Typical value at room temperature, ML-estimated elastic constant C33 of Cl3HgK: 35.3 GPa